a-Si0.41La0.31Ta0.28O1.01N0.65 was studied in ML-r²SCAN (remark: a learned potential made the glass), where its estimated gap with tail states equals 2.82 eV.
amorphous As88Ta9Al3 oxynitride with 19% N was studied in ML-r²SCAN (remark: a learned potential made the glass), where its estimated gap with tail states equals 2.58 eV.
a-Ge5Si3Sb7Se85 (at.%) was studied in ML-HSE (remark: a learned potential made the glass), where its estimated electronic band gap ignoring tail states equals 2.06 eV.
Within ML-r²SCAN, a-SiO2–Al2O3–Ta2O5 (75 mol% SiO2, 19.4 mol% Al2O3, 5.6 mol% Ta2O5) (remark: a learned potential made the glass) is found to have an estimated gap with tail states of 4.09 eV.